Estimated by a model fitted to DFT

surrogate r²SCAN+rVV10 gives the RuAl(110) [Pm-3m]/B6P(10-11) [R-3m] interface (remark: this method failed a lab check: work of separation) a separation work of 4.51 J/m². surrogate r²SCAN+rVV10 predicts that the Pt(111)–YAlO3(010) (orthorhombic perovskite structure) interface (remark: this method failed a lab check: a work of adhesion's change between two substrates) has an ideal work of separation (W_sep) of 1.98 J/m². surrogate r²SCAN+rVV10 predicts that the Co2MnGe(110) [Fm-3m]/AlF3(10-14) [R-3c] interface (remark: this method failed a lab check: work of separation) has a separation work of 0.53 J/m². surrogate r²SCAN+rVV10 gives Pm-3m Cu3Au(100) on Pm-3m VIr3(110) a separation work of 4.08 J/m². surrogate r²SCAN+rVV10 predicts that the ZrTe(10-10) [P-6m2]/LaGa2(0001) [P6/mmm] interface has a separation work of 1.91 J/m². surrogate r²SCAN+rVV10 predicts that the Cu3Au(111)–SiO2(100) (rutile structure) interface (remark: this method failed a lab check: a work of adhesion's change between two substrates) has an ideal work of separation (W_sep) of 0.34 J/m². surrogate r²SCAN+rVV10 gives the K3Bi(10-10) [P63/mmc]/RuAs2(010) [Pnnm] interface a separation work of 0.67 J/m². surrogate r²SCAN+rVV10 predicts that P63/m Nb3S4(11-20) on Pmc21 InGaN2(010) [wurtzite (10-10)] (remark: this method failed a lab check: work of separation) has a separation work of 1.43 J/m². surrogate r²SCAN+rVV10 gives Cmcm Pd3Te2(010) on I4/m Ti5Se4(110) a separation work of 1.43 J/m². surrogate r²SCAN+rVV10 gives the Ta2GaC(0001) [P63/mmc]/Y2C(0001) [R-3m] interface a separation work of 3.17 J/m². surrogate r²SCAN+rVV10 gives Pm-3m LaZn(110) on I4/mmm Gd2BiO2(103) a separation work of 1.68 J/m². surrogate r²SCAN+rVV10 predicts that P-3m1 Ta2C(10-10) on P-3m1 HfSe2(0001) (remark: this method failed a lab check: work of separation) has a separation work of 1.81 J/m². surrogate r²SCAN+rVV10 gives Pm-3m HfIr3(100) on Cmcm Sr3Sn2O7(100) (remark: this method failed a lab check: work of separation) a separation work of 2.41 J/m². surrogate r²SCAN+rVV10 predicts that the Rh(100) [Fm-3m]/HfGeO4(001) [I41/a] interface (remark: this method failed a lab check: work of separation) has a separation work of 1.51 J/m². surrogate r²SCAN+rVV10 gives Ir(111) on MgO(110) (rock salt structure) (remark: this method failed a lab check: a work of adhesion's change between two substrates) an ideal work of separation (W_sep) of 2.16 J/m². surrogate r²SCAN+rVV10 predicts that the Ti2AlC(0001) [P63/mmc]/Ca2Sn(001) [Pnma] interface (remark: this method failed a lab check: work of separation) has a separation work of 1.97 J/m². surrogate r²SCAN+rVV10 predicts that the HfB12(100) [Fm-3m]/CsH(100) [Fm-3m] interface (remark: this method failed a lab check: work of separation) has a separation work of 0.69 J/m². surrogate r²SCAN+rVV10 predicts that Im-3m Ta(110) on I4/mmm Ca4P2O(101) (remark: this method failed a lab check: work of separation) has a separation work of 1.84 J/m². surrogate r²SCAN+rVV10 predicts that Fm-3m Ir(111) on Fm-3m ScSe(100) has a separation work of 2.93 J/m². surrogate r²SCAN+rVV10 gives the RbLuS2(0001) [R-3m]/ZnSe(111)B [F-43m] interface a separation work of 0.83 J/m². surrogate r²SCAN+rVV10 predicts that the NbAs2(001) [C2/m]/NbTe4(111) [P4/mcc] interface has a separation work of 1.97 J/m². surrogate r²SCAN+rVV10 predicts that Cmce CoGe2(110) on P63/mmc Ti3SiC2(0001) has a separation work of 4.72 J/m². surrogate r²SCAN+rVV10 predicts that P-6m2 WN(10-10) on F-43m CdSe(100) (remark: this method failed a lab check: work of separation) has a separation work of 0.43 J/m². surrogate r²SCAN+rVV10 gives the Os(0001)–CaTiO3(001) (orthorhombic perovskite structure) interface (remark: this method failed a lab check: a work of adhesion's change between two substrates) an ideal work of separation (W_sep) of 1.51 J/m². surrogate r²SCAN+rVV10 predicts that the Sc3InN(100) [Pm-3m]/LaSn3(100) [Pm-3m] interface has a separation work of 2.12 J/m². surrogate r²SCAN+rVV10 gives Cu3Au(111) on CaMoO4(001) (scheelite structure) (remark: this method failed a lab check: a work of adhesion's change between two substrates) an ideal work of separation (W_sep) of 0.51 J/m². surrogate r²SCAN+rVV10 predicts that the Pd(100) [Fm-3m]/FePt(001) [P4/mmm] interface has a separation work of 5.6 J/m². surrogate r²SCAN+rVV10 predicts that the ZrGeTe4(010) [Cmc21]/SnS(100) [Pnma] interface has a separation work of 0.22 J/m². surrogate r²SCAN+rVV10 gives the Sn(100)–NbN(110) (rock salt structure) interface (remark: this method has passed no lab check, and failed one on pairs that react) an ideal work of separation (W_sep) of 2.25 J/m². surrogate r²SCAN+rVV10 predicts that the FePt(001) [P4/mmm]/MgGeP2(110) [I-42d] interface (remark: this method failed a lab check: work of separation) has a separation work of 3.15 J/m². surrogate r²SCAN+rVV10 predicts that the CaH2(001) [Pnma]/CuI(100) [F-43m] interface has a separation work of 0.87 J/m². surrogate r²SCAN+rVV10 gives the Nb4O5(100) [P42/nmc]/Ta5B6(010) [Cmmm] interface a separation work of 3.86 J/m².